Q: What does an ML model of the study of a defect (r²SCAN, against HSE06's band edges) give for Mg on Li's site in LiCu5As2S8 (Pm) (remark: further charges may be stable)?
A: The defect formation energy for a midgap Fermi level, minimized over the allowed atomic chemical potentials is 0.76 eV.

Q: What does ML-r²SCAN+rVV10 with HSE06 band edges give for Hᵢ in monoclinic Li₂Cu₂NpSe₄ (No. 12) (at the allowed chemical potentials that minimize its formation energy) (remark: further charges may be stable)?
A: The formation energy (E_F = E_g/2) is 1.67 eV.

Task: estimate the ML-r²SCAN with HSE06 band edges result for Mn on Al's site in Al3Ga5O12 (Ia-3d) (in the growth that favours it most) (remark: further charges may be stable).
Answer: formation energy (E_F = E_g/2) 0.61 eV

Q: What does ML-r²SCAN with HSE06 band edges give for Pm_Mg in tetragonal MgCoSn₂P₄ (No. 82) (at the allowed chemical potentials that minimize its formation energy) (remark: further charges may be stable)?
A: The formation energy (E_F = E_g/2) is 1.99 eV.

Q: What does an ML model of the study of a defect (r²SCAN, against HSE06's band edges, with one trapped carrier's self-interaction removed) give for La on Ba's site in BaLu2Te4 (Pnma) (remark: further charges may be stable)?
A: The defect formation energy for a midgap Fermi level, minimized over the allowed atomic chemical potentials is -0.49 eV.

Q: What does ML-r²SCAN with HSE06 band edges give for Li_Pb in monoclinic Pb₂(SeO₄)F₂ (No. 15) (at the allowed chemical potentials that minimize its formation energy) (remark: further charges may be stable)?
A: The formation energy (E_F = E_g/2) is 0.09 eV.

Task: estimate the ML-r²SCAN with HSE06 band edges result for Va_Cd in monoclinic Mg₁₀Cd₂Te₉S₃ (No. 15) (at the allowed chemical potentials that minimize its formation energy) (remark: further charges may be stable).
Answer: formation energy (E_F = E_g/2) 1.31 eV

Q: What does an ML model of the study of a defect (r²SCAN, against HSE06's band edges, with one trapped carrier's self-interaction removed) give for Tl_Pb in orthorhombic lead(II) zirconate (remark: further charges may be stable)?
A: The defect formation energy for a midgap Fermi level, minimized over the allowed atomic chemical potentials is -0.24 eV.

Q: What does an ML model of the study of a defect (r²SCAN, against HSE06's band edges) give for interstitial H in Si (P63/mmc) (remark: further charges may be stable)?
A: The defect formation energy for a midgap Fermi level, minimized over the allowed atomic chemical potentials is 2.27 eV.

Task: estimate the ML model of the study of a defect (r²SCAN+rVV10, against HSE06's band edges) result for Rb vacancy in RbGa3Te4 (P2/m) (remark: further charges may be stable).
Answer: defect formation energy for a midgap Fermi level, minimized over the allowed atomic chemical potentials 0.18 eV

Q: What does ML-r²SCAN with HSE06 band edges give for Cl vacancy in Eu5SiO4Cl6 (C2/c) (in the growth that favours it most) (remark: further charges may be stable)?
A: The formation energy (E_F = E_g/2) is 1.12 eV.

Q: What does ML-r²SCAN with HSE06 band edges give for Mgᵢ in columbite-type magnesium metaniobate (at the allowed chemical potentials that minimize its formation energy) (remark: further charges may be stable)?
A: The formation energy (E_F = E_g/2) is -0.82 eV.